Estimated by a model fitted to DFT

1. SiC in F-43m, P migration by the interstitial mechanism, 3C, charge +1: ML-estimated r2SCAN meta-GGA migration barrier 1.99 eV
2. ZrO2 in P21/c, Mo migration by the vacancy mechanism, monoclinic, on Zr's site, paired with a vacancy of Zr, charge -2: surrogate r2SCAN meta-GGA migration barrier 3.07 eV